Crystal; Functional; Remark; Elastic modulus (E) [GPa]
silicon lanthanum oxynitride glass (La/(Si+La) = 0.22, N/(N+O) = 0.82); ML-r2SCAN+rVV10; a learned potential made the glass; 162
La0.7Sr0.3O1.35 glass; ML-r2SCAN+rVV10; a learned potential made the glass; 64
amorphous Si79N17H4 at 2.418 g/cm³; ML-r2SCAN+rVV10; a learned potential made the glass; 128
Si0.57Te0.43 glass; ML-r2SCAN+rVV10; a learned potential made the glass; 35.2
silicon boron magnesium oxynitride glass (B/(Si+B+Mg) = 0.22, Mg/(Si+B+Mg) = 0.19, N/(N+O) = 0.58); ML-r2SCAN+rVV10; a learned potential made the glass; 149
silicon yttrium aluminum oxynitride glass (Y/(Si+Y+Al) = 0.33, Al/(Si+Y+Al) = 0.04, N/(N+O) = 0.65); ML-r2SCAN+rVV10; a learned potential made the glass; 152
glassy Fe0.78Mo0.04Si0.06B0.12; ML-r²SCAN; "a learned potential made the glass; the modulus is about 15% above a fully relaxed glass's"; 161
amorphous Al53Si27Sr20 oxynitride with 41% N; ML-r2SCAN+rVV10; a learned potential made the glass; 129
Hf0.59Al0.29Si0.12O1.86 glass; ML-r2SCAN+rVV10; a learned potential made the glass; 141
amorphous Hf55Ti30Sr15 oxide; ML-r2SCAN+rVV10; a learned potential made the glass; 119
silicon boron oxynitride glass (B/(Si+B) = 0.28, N/(N+O) = 0.65); ML-r2SCAN+rVV10; a learned potential made the glass; 169
S-La glass (25 at.% La, balance S); ML-r2SCAN+rVV10; a learned potential made the glass; 35.8
amorphous W75B25 oxide; ML-r2SCAN+rVV10; a learned potential made the glass; 37.2
Hf0.57Y0.32Si0.11O1.84 glass; ML-r2SCAN+rVV10; a learned potential made the glass; 129
amorphous S6Se94; ML-r2SCAN+rVV10; a learned potential made the glass; 11.2
In0.09Sn0.01Ge0.6P0.3 glass; ML-r2SCAN+rVV10; a learned potential made the glass; 76
Cr0.29Si0.06Te0.29S0.36 glass; ML-r2SCAN+rVV10; a learned potential made the glass; 33.3
In0.47Ge0.24Sn0.22Bi0.07O1.73 glass; ML-r2SCAN+rVV10; a learned potential made the glass; 97
glassy Co0.76Hf0.16W0.08; ML-r²SCAN; "a learned potential made the glass; the modulus is about 15% above a fully relaxed glass's"; 154
Si0.75Sc0.14P0.11O1.98 glass; ML-r2SCAN+rVV10; a learned potential made the glass; 64
Zn0.42Sn0.41Ga0.17O1.49 glass; ML-r2SCAN+rVV10; a learned potential made the glass; 116
amorphous Bi67C33 oxide; ML-r2SCAN+rVV10; a learned potential made the glass; 43.9
Ag0.22S0.78 glass; ML-r2SCAN+rVV10; a learned potential made the glass; 23.3
glassy Mo0.62W0.38; ML-r²SCAN; "a learned potential made the glass; the modulus is about 15% above a fully relaxed glass's"; 193